Rough figures, taken from calculations and perturbed at random.

For a Ga–Ta defect pair (Ga(Zr)–Ta(Zr)) in monoclinic zirconia (P2₁/c) (remark: the host may rearrange around Ga_Zr–Ta_Zr(+2)), the (2+/1+) CTL above the VBM at the approximate DFT-HSE06 level of theory is about 0.5 eV.
Note on a Sn–Ti defect pair (Sn(Hf)–Ti(Hf)) in monoclinic hafnium oxide (P2₁/c): (1-/3-) CTL above the VBM with approximate DFT-HSE06 is about 4.0 eV.
Estimated (1+/0) CTL above the VBM for a Si–Y defect pair (Si(Hf)–Y(Hf)) in zircon-type hafnium silicate (remark: the host may rearrange around Si_Hf–Y_Hf(+1)) (approximate DFT-r2SCAN): 0.07 eV.
Modelling an O–O defect pair (O(N)–O(N)) in β-silicon nitride (P6₃/m) (remark: the host may rearrange around O_N–O_N(-2); some electrons of O_N–O_N(-3) may be the host's own) with approximate PBE0, one finds that the (2-/3-) CTL above the VBM is 5.94 eV.
The approximate PBE0 value of the (4+/2+) CTL above the VBM for N on O's site in cubic Y2O3 (Ia-3) is 1.77 eV.
What does approximate DFT-HSE06 give for the (0/1-) CTL above the VBM of a Ca–Sc defect pair (Ca(Al)–Sc(Al)) in wurtzite aluminum nitride? about 1.05 eV.
What does approximate DFT-HSE06 give for the (3+/2+) CTL above the VBM of an Al–N defect pair (Al(Si)–N(O)) in zirconium silicate (I4₁/amd) (remark: the host may rearrange around Al_Si–N_O(+2))? about 1.35 eV.
The entry for a Mn–Sn defect pair (Mn(Ga)–Sn(Ga)) in wurtzite gallium nitride (P6₃mc) records the approximate DFT-r2SCAN (2+/1+) CTL above the VBM as -0.2 eV.
For Ti on Hf's site next to a vacancy of O in HfO2 (Pca21), the (1+/1-) CTL above the VBM expected from approximate DFT-HSE06 is 4.0 eV.
For a C–C defect pair (C(N)–C(N)) in c-boron nitride, the (1-/2-) CTL above the VBM expected from approximate PBE0 is 3.03 eV.
